Estimates for ideal, clean interfaces

formula & theory & remark & work of separation [J/m²] \\
\hline
trigonal Ba3MgNb2O9(11-20) with a cubic BaMoO3(110) overlayer & surrogate r2SCAN+rVV10 & this method failed a lab check: work of separation & 2.02 \\
orthorhombic Ti6Ge5(110) with a cubic TiN(100) overlayer & surrogate r2SCAN+rVV10 & - & 1.81 \\
cubic Ag(110) with a tetragonal MoB(001) overlayer & surrogate r2SCAN+rVV10 & - & 2.24 \\
cubic SrN2O6(100) with a cubic RbBr(100) overlayer & surrogate r2SCAN+rVV10 & - & 0.2 \\